Calculated results with some random noise added

## aluminum nitride, B-for-Al substitution neighboring H in an interstitial position
approximate HSE06 results
pairing energy (positive = bound) for Fermi energy at the conduction band edge: -0.07 eV

## zinc telluride, Al-for-Zn substitution neighboring a Cl-for-Te substitution
approximate HSE06 results
remark: the host may rearrange around Al_Zn–Cl_Te(0); Al_Zn–Cl_Te can rearrange into a lower defect; the host may rearrange around Cl_Te(-1)
pairing energy (positive = bound) for $\mathrm{Al_{Zn}}^{1+}$ + $\mathrm{Cl_{Te}}^{1-}$ → ($\mathrm{Al_{Zn}}$–$\mathrm{Cl_{Te}}$)$^{0}$: 1.17 eV

## monoclinic hafnium oxide, Mg-for-Hf substitution neighboring a Mg-for-Hf substitution
approximate HSE06 results
remark: the host may rearrange around Mg_Hf–Mg_Hf(-1)
pairing energy (positive = bound) for $\mathrm{Mg_{Hf}}^{1-}$ + $\mathrm{Mg_{Hf}}^{0}$ → ($\mathrm{Mg_{Hf}}$–$\mathrm{Mg_{Hf}}$)$^{1-}$: 1.3 eV

## diamond cubic Si [Fd-3m], Au on Si's site next to interstitial C
approximate HSE06 results
remark: Au_Si–C_i(+1) can rearrange into a lower defect; Au_Si–C_i can rearrange into a lower defect
pairing energy (positive = bound) for Fermi energy at the valence band edge: 1.63 eV

## ordered Hf$_{0.5}$Zr$_{0.5}$O$_2$ [Pc, no. 7], Si-for-Hf substitution neighboring a W-for-Hf substitution, alloy with ordered site occupancy
approximate HSE06 results
pairing energy (positive = bound) for Fermi energy at mid-gap: 0.77 eV

## IGZO [P2/m, no. 10], N-for-O substitution neighboring H in an interstitial position, alloy with ordered site occupancy
approximate HSE06 results
pairing energy (positive = bound) for Fermi energy at the conduction band edge: 1.58 eV

## theta-alumina [C2/m, no. 12], F-for-O substitution neighboring a Hf-for-Al substitution
approximate HSE06 results
pairing energy (positive = bound) for neutral pair from neutral constituents: 1.53 eV

## β-gallium oxide, Cl-for-O substitution neighboring a Hf-for-Ga substitution
approximate HSE06 results
pairing energy (positive = bound) for $\mathrm{Cl_{O}}^{1+}$ + $\mathrm{Hf_{Ga}}^{1+}$ → ($\mathrm{Cl_{O}}$–$\mathrm{Hf_{Ga}}$)$^{2+}$: -0.27 eV